Estimates, from a fitted model

For each compound: ML-estimated band gap [eV]; ML-estimated dielectric constant; ML-estimated high-frequency dielectric constant; ML-estimated coefficient of thermal conductivity [W/(m K)]
Sn3PIO5 = 2.98 15.7 4.65 1.60
Te0.4WSe1.6 (#187) = 1.53 13.3 12.6 17.0
SiAg0.5Pb1.75Se0.24S3.76 = 1.86 36.8 8.0 0.453
GaAs0.7Bi0.3 = 0.39 16.6 14.6 6.2
ZnAl3.2In0.8As4Te = 1.87 11.2 8.6 5.7
K2Si(AsSe3)2 = 1.82 12.9 6.1 0.74
cesium calcium bromide Cs4CaBr6 (#167) = 6.30 6.1 2.69 0.51
europium aluminum sulfide Eu3AlS6 = 1.66 12.9 6.8 1.54
BaZrS1.69Se1.31 (Pnma) = 1.52 62 8.2 1.20
CuCr0.8Ho0.2O2 = 2.96 10.5 5.7 2.97
NaYP2S6 = 2.85 10.5 5.2 1.15
FeSePbS4 = 1.07 19.6 8.8 1.42
rhodium tungsten sulfide Rh2WS6 = 1.31 15.1 13.2 10.3
As2Ge3 = 0.78 26.3 20.9 6.7
NaNb3Bi4O12 = 3.05 79 5.9 1.10
yttrium nickel gold oxide YNiAu3O7 = 1.81 11.0 6.0 3.29
Ga2MgS6Si = 3.68 9.4 4.97 1.58
sodium hafnium selenide Na4Hf3Se14 = 1.78 13.5 7.0 1.07
indium gallium phosphide In0.52Ga0.48P = 1.91 12.0 9.2 18.3
Cd3S2Br2 = 2.74 11.2 4.66 0.93
aluminum copper selenide Al1.99Cu0.02Se2.98 = 3.03 8.6 5.3 1.93
Sr3Cu0.94Fe0.06RhO6 = 0.73 13.6 6.2 1.93
Rb2SiBr6 = 3.67 6.6 3.21 0.496
potassium titanium sulfide K3TiS4 = 2.63 8.0 3.78 1.32
Fe3Ge3Mo2O12 (Ia-3d) = 1.87 12.0 4.24 3.73
strontium erbium selenide SrEr2Se4 = 2.32 13.6 6.1 1.64
Al0.94Ga0.06N = 5.84 9.2 4.21 38.4
cadmium tin sulfide Cd6SnS12 = 2.20 14.1 6.3 1.42
rubidium ytterbium zinc sulfide RbYbZnS3 = 2.59 10.2 4.45 1.62
Cu1.6Zn1.25Si0.0588Sn0.9212Se4 = 1.13 12.1 8.4 2.52
cadmium silver tin selenide CdAg2SnSe4 = 1.05 10.8 7.9 0.80
Eu7B2SeO13 = 2.42 14.4 4.50 3.10